Surrogate-model predictions for real and hypothetical materials:

Q: What does ML-r2SCAN+rVV10 give for non-crystalline (B2O3)0.35(SiO2)0.601(Al2O3)0.049 (remark: a learned potential made the glass)?
A: The Young modulus is 40.9 GPa.

Task: estimate the ML-r2SCAN+rVV10 result for non-crystalline (Sc2O3)0.87(Bi2O3)0.13 (remark: a learned potential made the glass).
Answer: Young modulus 122 GPa

Task: estimate the ML-r2SCAN+rVV10 result for non-crystalline Si62As27Te11 (at.%) (remark: a learned potential made the glass).
Answer: Young modulus 60 GPa

Task: estimate the ML-r2SCAN+rVV10 result for non-crystalline (ZrO2)0.726(La2O3)0.274 (remark: a learned potential made the glass).
Answer: Young modulus 107 GPa